Estimates from a network trained on simulations for real and hypothetical materials (not calculations)

We ran ML-r²SCAN on the (001) surface of RhNi3 (Pmmn) and found that its tensile surface stress averaged over directions is 1.7 N/m.

We ran ML-r2SCAN with spin–orbit coupling on Pb3Cu3(PO4)4 (C2/c, #15) and found that its conduction spin splitting is 0 meV.

When TiGa2 (P6/mmm) is calculated with ML-r²SCAN, the interband ε2 (5 eV) is 15.

We ran ML-r²SCAN on Rh2OsF7 (Pnna, #52) and found that its magnetisation is 0.01 T.

When amorphous Sn0.44In0.34Al0.13Zn0.09O1.68 is calculated with ML-r2SCAN+rVV10 (remark: a learned potential made the glass), the mean coordination of the cations is 5.5.

We ran ML-r²SCAN on Sr3MgZn (C2/m, #12) and found that its states at Fermi level is 0.8 per eV per atom.

We ran ML-r²SCAN on K3Mg3Ga2O9 (Cmcm, #63) and found that its electronic polarisability is 23 Å³ per formula unit.

When Zr6RhSn2 (P-62m) is calculated with ML-r²SCAN, the reflectance (dip in reflectance) is 44 %.

When Sc3Zn2Ga9Au4 (P4mm, #99) is calculated with ML-r²SCAN, the cohesive energy with spin-orbit coupling is 3.4 eV/atom.

We ran ML-r²SCAN on WOsSi3 (I4mm, #107) and found that its interband ε2 (5 eV) is 20.

We ran ML-HSE06 on the (100) facet of ordered CuIn0.5Ga0.5Te2 (I-4, #82) (from the bulk band edges) and found that its electron affinity is 3.9 eV.

When ordered BaTe0.5Se0.5 (Pmmn, #59) is calculated with ML-r2SCAN with spin–orbit coupling, the conduction spin splitting coefficient α is 0.000 eV Å.